According to ML-r²SCAN+rVV10, B₇Bi₃ClH₅ (#14) has a conduction-band effective mass of 0.73 mₑ.
According to ML-r²SCAN+rVV10, AlRb₃Te₃ (#12) has a conduction-band effective mass of 0.48 mₑ.
According to ML-r²SCAN+rVV10, C₁₉H₁₅P₃O₂ (#2) has a conduction-band effective mass of 6.4 mₑ.
At the ML-r²SCAN+rVV10 level, Ge₁₂H₁₉N₅O₂ (#14) shows a conduction-band effective mass of 1.24 mₑ.
According to ML-r2SCAN meta-GGA, Ca₂O₁₂P₂Rh₂Ru (#26) has a conduction-band effective mass of 7.0 mₑ.
At the ML-r2SCAN meta-GGA level, BiK₃O₈P₂ (#147) shows a conduction-band effective mass of 1.06 mₑ.
According to ML-r²SCAN+U, CaNi2V2O8 (I41cd) has a conduction-band effective mass of 7.9 mₑ.
At the ML-r²SCAN+rVV10 level, CCl₁₈K₄Zr₆ (#1) shows a conduction-band effective mass of 16.0 mₑ.
At the ML-r²SCAN+rVV10 level, Cl₂O₁₇Se₁₂Sr₂Ti₂ (#82) shows a conduction-band effective mass of 6.2 mₑ.
According to ML-r²SCAN+U+rVV10, K4GaFeI8F4 (P-1) has a conduction-band effective mass of 4.3 mₑ.
At the ML-r²SCAN+rVV10 level, Ca₂GeRb₂S₂Te₃ (#12) shows a conduction-band effective mass of 0.51 mₑ.
According to ML-r2SCAN meta-GGA, AgCl₆Li₂Sc (#146) has a conduction-band effective mass of 7.4 mₑ.